Surrogate-model predictions for known or invented materials (not calculations).

[an ML model of a learned potential] amorphous 50.4La2O3·43.6SiO2·6TiO2: density (d) = 5.27 g/cc
[an ML model of a learned potential] amorphous Si44Al35Sr21 oxide: density (d) = 2.94 g/cc
[an ML model of a learned potential] a-Si0.55Ta0.41Y0.04O1.99N0.13: density (d) = 4.39 g/cc
[an ML model of a learned potential] amorphous Sr43Si34La23 oxynitride with 36% N: density (d) = 4.46 g/cc
[an ML model of a learned potential] a-Ge22Te19Se32S27: density (d) = 3.82 g/cc
[an ML model of a learned potential] amorphous Ta45Se29Ti26 oxynitride with 30% N: density (d) = 5.69 g/cc
[an ML model of a learned potential] amorphous Al77Si14La9 oxide: density (d) = 3.24 g/cc
[an ML model of a learned potential] a-Si0.88La0.06Mg0.06O1.251N0.439: density (d) = 2.80 g/cc
[an ML model of a learned potential] amorphous 81SiO2·13.1Al2O3·6La2O3: density (d) = 2.72 g/cc
[an ML model of a learned potential] a-Al21Ge12As21Sb46: density (d) = 5.09 g/cc
[an ML model of a learned potential] amorphous 73Al2O3·27Y2O3: density (d) = 3.64 g/cc
[an ML model of a learned potential] a-As41Te59: density (d) = 5.45 g/cc
[an ML model of a learned potential] a-Ga3Ge38Te34S25: density (d) = 4.53 g/cc
[an ML model of a learned potential] amorphous Si71Mg29 oxynitride with 38% N: density (d) = 2.72 g/cc
[an ML model of a learned potential] a-Ge13Sb12Se75: density (d) = 4.41 g/cc
[an ML model of a learned potential] amorphous 43.2Y2O3·48.5GeO2·8.3Ta2O5: density (d) = 5.10 g/cc
[an ML model of a learned potential] a-Ge37Si9S54: density (d) = 3.04 g/cc
[an ML model of a learned potential] amorphous 29.7Ta2O5·43.5SiO2·15.2Al2O3·11.6TiO2: density (d) = 4.43 g/cc
[an ML model of a learned potential] amorphous Si51As10Sb9Te30: density (d) = 4.27 g/cc
[an ML model of a learned potential] a-As25S75: density (d) = 2.58 g/cc
[an ML model of a learned potential] amorphous Ge36Ga14Te50: density (d) = 5.27 g/cc
[an ML model of a learned potential] amorphous 68.6MgO·14.3Ta2O5·17.1SiO2: density (d) = 4.68 g/cc
[an ML model of a learned potential] amorphous 58.2SiO2·22.7Al2O3·19.1Y2O3: density (d) = 3.29 g/cc
[an ML model of a learned potential] a-Ge21As22Sb27Se30: density (d) = 5.10 g/cc